Estimates, from a fitted model

# ML-estimated linear thermal expansion coefficient [×10⁻⁶ K⁻¹]; ML-estimated bulk modulus [GPa]; ML-estimated H_V [GPa]; ML-estimated heat conductivity [W/(cm K)]
NdBe13: 8.5 113 13.0 0.46
YbSc2BrO4: 9.1 103 7.6 0.040
Mo0.21V0.79: 8.1 184 4.13 0.33
Ce0.5Nd0.5B6.2: 5.5 179 28.0 0.46
KGaGeO4: 12.3 52 4.84 0.031
NiP2O6: 10.6 81 7.2 0.058
Ag2CdGeSe4: 5.2 49.5 1.48 0.0055
Gd0.05La2.95Ni2O6.95: 12.9 149 7.3 0.023
LaBi3Ni3O9.78: 11.2 121 6.2 0.018
CsAlGeO4: 11.3 46.1 5.6 0.025
Ga1.98Cu0.02GeO5: 6.1 141 8.5 0.059
Pt1.34Au0.66: 9.9 247 1.24 0.65
Ti6AlGeC4: 9.2 166 5.4 0.27
Ba11Sr2P2W3O19: 12.9 79 5.8 0.013
Na5Gd(WO4)4: 15.5 62 3.93 0.017
Zr2NbO: 7.6 159 7.0 0.17